Surrogate-model predictions

When a complex of the Ge_Ti substitutional defect and Mg occupying one Ti site at nearest-neighbour separation in anatase TiO2 (space group I41/amd) is calculated with ML-HSE06, the pair binding energy for a Fermi level at the host's own trapped hole's level is 0.25 eV. When the Mg_Zn-Y_Zn complex in InGaZnO4 (space group P2/m) (an ordered alloy) is calculated with ML-predicted HSE06, the binding energy, neutral complex from neutral partners is 0.05 eV. We ran ML-estimated HSE06 on a nearest-neighbor pair of Si at a Hf site and As replacing a Hf atom in monoclinic HfO2 (space group P21/c) and found that its reaction energy gain for As_Hf(-1) + Si_Hf(0) → As_Hf–Si_Hf(-1) is 0.53 eV. When one Cd atom in place of a host Si atom as a nearest neighbour of the Nb_Si substitutional defect in quartz (SiO2) (space group P3221) is calculated with estimated HSE06, the fixed-charge binding energy for Cd_Si(-2) + Nb_Si(-1) → Cd_Si–Nb_Si(-3) is -1.14 eV. When a complex of a Sr_Ga substitution and a Cl atom at an interstitial site in α-GaN is calculated with surrogate HSE06, the fixed-charge binding energy for Sr_Ga(0) + Cl_i(+1) → Sr_Ga–Cl_i(+1) is 0.74 eV. When a complex of a Na_Ca substitution and interstitial Mn in fluorite CaF2 is calculated with surrogate HSE06, the binding energy (positive if they attract) (Na_Ca(-1) + Mn_i(-1) → Na_Ca–Mn_i(-2)) is -0.27 eV. When substitutional Mn on the Al sublattice paired with a Sc_Al substitution in wurtzite AlN is calculated with estimated HSE06, the stabilization energy of the pair in Mn_Al(+1) + Sc_Al(0) → Mn_Al–Sc_Al(+1) is 0.1 eV. When C on Si's site next to Cu on Si's site in diamond cubic Si is calculated with surrogate HSE06, the binding energy, neutral complex from neutral partners is 0.49 eV.